Within ML-r2SCAN with HSE06 band edges, interstitial O in LaFeO3 [Pnma] (in the growth that favours it most) (remark: further charges may be stable) is found to have a defect formation enthalpy with the Fermi energy at midgap of 2.53 eV.
Within ML-r2SCAN with HSE06 band edges, substitutional gadolinium on the scandium site in Sc2Mo3O12 [Pbcn] (defect formation energy minimized over growth conditions) (remark: further charges may be stable) is found to have a defect formation enthalpy with the Fermi energy at midgap of 0.13 eV.